Estimates, from a fitted model

ML-estimated static dielectric constant ε(0)
Ba4YB3O10 (#8): 11.7
SrHf0.6Ti0.4O3: 55
Cr2Ag3SbO6 (#151): 12.1
CdSiSb2: 15.2
Hf3SnS8: 21.0
P21/c WSeO6: 19.6
CaCd3Ge2O8: 10.3
Zr2P4Pd3O20: 8.6